Surrogate-model predictions

{"compound": "cubic Sc2O3", "space_group": "Ia-3", "system": "substitutional Zn on the Sc site as a nearest neighbour of Li on the Sc sublattice", "method": "ML-estimated HSE06", "remark": "shallow levels aren't counted", "+1/0 level relative to the VBM [eV]": 0.75}
{"compound": "hexagonal GaN", "system": "lanthanum substituting for gallium next to a missing nitrogen atom", "method": "surrogate HSE06", "remark": "shallow levels aren't counted", "0/-1 thermodynamic level (from VBM) [eV]": 3.11}
{"compound": "rutile GeO2", "system": "B replacing a Ge atom paired with W in place of one Ge atom", "method": "ML-predicted HSE06", "remark": "shallow levels aren't counted", "+1/0 charge-state transition energy above the VBM [eV]": 3.07}
{"compound": "monoclinic HfO2", "space_group": "P21/c", "system": "potassium atom at an interstitial site beside lithium replacing a hafnium atom", "method": "ML-HSE06", "remark": "shallow levels aren't counted", "E(+1/0) − E_VBM [eV]": 0.72}
{"compound": "Cu2O", "space_group": "Pn-3m", "system": "nearest-neighbor pair of an extra, interstitial K atom and a Zr_Cu substitution", "method": "estimated HSE06", "remark": "shallow levels aren't counted", "+2/+1 level relative to the VBM [eV]": 1.1}
{"compound": "α-Al2O3", "system": "beryllium atom at an interstitial site beside a germanium atom occupying an aluminum site", "method": "ML-estimated HSE06", "remark": "shallow levels aren't counted", "-1/-3 charge-state transition energy above the VBM [eV]": 7.65}
{"compound": "m-ZrO2", "system": "one In atom in place of a host Zr atom directly beside Si substituting for O", "method": "ML-predicted HSE06", "remark": "shallow levels aren't counted", "transition level above valence band (+3/+1) [eV]": 3.05}
{"compound": "zinc-blende CdTe", "space_group": "F-43m", "system": "nearest-neighbour pair of interstitial H and substitutional Si on the Cd site", "method": "estimated HSE06", "remark": "shallow levels aren't counted", "+3/+1 charge-state transition energy above the VBM [eV]": 0.48}
{"compound": "HfZrO4", "space_group": "Pc", "system": "Ga on Zr's site next to Ta on Hf's site, an ordered alloy", "method": "ML-predicted HSE06", "remark": "shallow levels aren't counted", "transition level above valence band (+1/0) [eV]": 0.72}
{"compound": "bulk 2H-MoS2", "system": "one In atom in place of a host Mo atom next to an empty Mo lattice site", "method": "ML-HSE06", "remark": "shallow levels aren't counted", "transition level for -1/-2 relative to the VBM [eV]": 0.45}
{"compound": "anatase TiO2", "space_group": "I41/amd", "system": "nearest-neighbor pair of substitutional Te on the O sublattice and Ag in place of one Ti atom", "method": "estimated HSE06", "remark": "shallow levels aren't counted", "position of the +3/+1 level above the VBM [eV]": 1.88}
{"compound": "beta-Ga2O3", "system": "nearest-neighbor pair of a F_i interstitial and Hf in place of one Ga atom", "method": "estimated HSE06", "remark": "shallow levels aren't counted", "thermodynamic +1/0 level above the valence band [eV]": 0.8}
{"compound": "diamond", "system": "complex of Zn at a C site and an extra, interstitial F atom", "method": "surrogate HSE06", "remark": "shallow levels aren't counted", "-2/-3 ionization level above the VBM [eV]": 4.38}
{"compound": "zircon, ZrSiO4", "system": "Li on Si's site next to Mg on Zr's site", "method": "ML-estimated HSE06", "remark": "shallow levels aren't counted", "-1/-2 ionization level above the VBM [eV]": 1.78}
{"compound": "tetragonal rutile SnO2", "system": "1NN complex of Zn occupying one Sn site with one F atom in an interstitial position", "method": "ML-estimated HSE06", "remark": "shallow levels aren't counted", "location of ε(+1/0) above the valence band edge [eV]": 0.42}
{"compound": "rhombohedral LaAlO3", "system": "substitutional Ca on the La sublattice paired with Na on the Al site", "method": "ML-predicted HSE06", "remark": "shallow levels aren't counted", "thermodynamic charge transition level (0/-1) from the valence band [eV]": 0.63}
{"compound": "h-BN", "system": "nearest-neighbor pair of a P atom occupying a B site and O at a N site", "method": "ML-estimated HSE06", "remark": "shallow levels aren't counted", "location of ε(+2/+1) above the valence band edge [eV]": 0.86}
{"compound": "wurtzite ZnO", "system": "Sn atom occupying a Zn site paired with interstitial Zn", "method": "surrogate HSE06", "remark": "shallow levels aren't counted", "+4/+2 thermodynamic level (from VBM) [eV]": 1.45}
{"compound": "litharge-type SnO", "system": "La_Sn-Cu_i pair", "method": "estimated HSE06", "remark": "shallow levels aren't counted", "+2/0 level, VBM-referenced [eV]": 0.13}
{"compound": "quartz (SiO2)", "space_group": "P3221", "system": "Re replacing a Si atom paired with a Sn atom occupying a Si site", "method": "ML-predicted HSE06", "remark": "shallow levels aren't counted", "thermodynamic charge transition level (-1/-2) from the valence band [eV]": 7.15}
{"compound": "bulk 2H-WS2", "system": "As on W's site next to interstitial Fe", "method": "ML-predicted HSE06", "remark": "shallow levels aren't counted", "+1/0 level, VBM-referenced [eV]": 0.92}
{"compound": "4H-SiC", "system": "Ge on the C site next to Si replacing a C atom", "method": "ML-estimated HSE06", "remark": "shallow levels aren't counted", "(+2/+1) level measured from the valence band maximum [eV]": 0.65}
{"compound": "zinc-blende GaAs", "system": "As on Ga's site next to interstitial Ni", "method": "estimated HSE06", "remark": "shallow levels aren't counted", "ε(+1/0) above the valence band maximum [eV]": 0.6}
{"compound": "SiGe, ordered as zinc blende (the real alloy is random)", "system": "interstitial Cu atom adjacent to substitutional Sn on the Ge site", "method": "surrogate HSE06", "remark": "shallow levels aren't counted", "ε(+1/-1) − E_V [eV]": 1}